Estimated by a model fitted to DFT

* 1:2 ordered perovskite Ba₃MgNb₂O₉(01-11) grown on orthorhombic BaTiO₃(100): ML-r2SCAN+rVV10 work of separation 2.87 J/m²
* cubic NiMnSb(110) grown on cubic Rb₂TeCl₆(110): ML-r2SCAN+rVV10 (remark: this method failed a lab check: work of separation) work of separation 1.04 J/m²
* tetragonal Hf₂Ge(101) grown on cubic LaRu₂(100): ML-r2SCAN+rVV10 work of separation 3.51 J/m²
* cubic TaN(100) grown on L12 HfIr₃(100): ML-r2SCAN+rVV10 work of separation 4.6 J/m²
* Pm-3m HoMg(100) on Cmcm Ta3N5(110): ML-r2SCAN+rVV10 (remark: this method failed a lab check: work of separation) work of separation 3.09 J/m²
* Pm-3m Sc3InN(100) on P6/mmm NdGa2(10-11): ML-r2SCAN+rVV10 work of separation 2.07 J/m²
* tetragonal ZrSiS(001) grown on tetragonal YSi₂(101): ML-r2SCAN+rVV10 work of separation 0.95 J/m²
* MAX-phase V₂GaC(10-10) grown on tetragonal SrNb₄O₆(001): ML-r2SCAN+rVV10 work of separation 0.78 J/m²
* orthorhombic Ir₃Si₄(100) grown on tetragonal ZrH₂(101): ML-r2SCAN+rVV10 work of separation 3.2 J/m²
* hexagonal Hf(0001) grown on hexagonal TaB₂(10-12): ML-r2SCAN+rVV10 work of separation 4.54 J/m²
* cubic ScPt₃(100) grown on cubic HfN(100): ML-r2SCAN+rVV10 work of separation 3.66 J/m²
* CsCl-type SmRh(111) grown on tetragonal MoO₂(100): ML-r2SCAN+rVV10 work of separation 2.61 J/m²